Estimates, from a fitted model

# ML-estimated ionization energy [electron volts]; ML-estimated bandgap [eV]; ML-estimated modulus of rigidity [GPa]
Co0.37Sn1.63N2 = 4.98 1.11 68
LiGa7S11 = 7.03 3.27 23.6
CsRb2B3SbP3 = 3.31 1.72 12.4
Si0.95Se0.97O0.03 (P63mc) = 5.54 1.76 15.2
CuI2 = 5.84 1.48 8.8
B3Te3As = 5.31 1.44 31.4
TeS3 = 5.94 1.99 9.9
In5H15C3I9N8 = 5.88 2.43 7.0
K2LiIrC6N6 = 8.56 6.35 9.7
AlSe (P-6m2) = 5.89 2.33 18.1
CH6NOI3 = 5.78 2.39 5.0
Sc0.08Se3Sb1.92 = 5.25 1.08 14.7
BaZn2N2 = 3.56 1.42 54
S0.96O0.04 = 6.38 2.67 5.7
Cd0.05Cu0.95Cl2 (cadmium copper chloride) = 7.79 2.23 8.2
H6PdCNCl3 = 6.69 2.69 6.4
GeCl2 = 7.17 4.09 9.1
NaK2P (sodium potassium phosphide) = 2.25 1.15 9.4
SnI1.5Br0.5 = 5.97 2.58 8.4
CH6NSnF3 = 7.38 4.84 8.3
Ag2HgSe2 (silver mercury selenide) (P21/c) = 5.66 0.84 14.0
SiRu2O6 = 6.55 0.58 95
CH6NGeBr3 = 6.24 2.85 5.2
Ca3Mg2SnGeN6 = 4.02 2.68 60